magnesium germanium nitride (I-42d, no. 122), point defect Ge(N)
functional: ML-hybrid DFT (HSE06)
remark: further charges may be stable
transition level above valence band (+1/0): 1.58 eV

amorphous In0.66Si0.21Ga0.13O1.6
functional: ML-DFT (r2SCAN)
remark: a learned potential made the glass
static dielectric constant: 12.8

YPd2Bi2 (1 0 3) surface (I4/mmm, no. 139)
functional: ML-RPBE
adsorption energy of H by RPBE: 0.28 eV

CuIn5Te8 (P-42m, no. 111), point defect Fe(i)
functional: an ML model of the study of a defect (r2SCAN+rVV10, against HSE06's band edges)
remark: further charges may be stable
defect's formation energy in mid-gap, under the growth that favours it: 1.43 eV

HgMnAl4Se8 (P-4, no. 81)
functional: ML-hybrid DFT (HSE06)
electronic permittivity: 5.85

amorphous Ge0.9Al0.1O1.95 on GaN
functional: ML-r2SCAN with hybrid band edges
remark: a learned potential made the glass; this method failed a lab check
electron barrier: 1.10 eV

Zn2HfSi2N2O3 (R-3m), (10-17) surface
functional: ML-DFT (r2SCAN)
surface energy: 0.92 J/m2

silicon (I41/amd, no. 141), dilute solid solution of iridium
functional: ML-DFT (r2SCAN)
heat of solution from its element: -0.96 eV

Sr0.5Ca0.5Hf0.25Sn0.75O3–Ba0.5Pb0.5HfO3 heterointerface on Sr0.5Pb0.5Zr0.75Ti0.25O3(001)
functional: an ML model of a dielectric-dependent hybrid+SOC
remark: this method failed a lab check
electron barrier from the first layer into the second: -0.09 eV

HfCu4Si (F-43m)
functional: ML-DFT (r2SCAN)
formation energy: -0.10 eV/atom

amorphous Fe-P-Si (40 at.% P and 10 at.% Si, balance Fe)
functional: ML-DFT (r2SCAN)
remark: a learned potential made the glass
density: 5.89 g/cm³

Mn2CoB2 (2 0 1) surface (P4/mbm, no. 127)
functional: ML-DFT (r2SCAN)
work function: 4.82 eV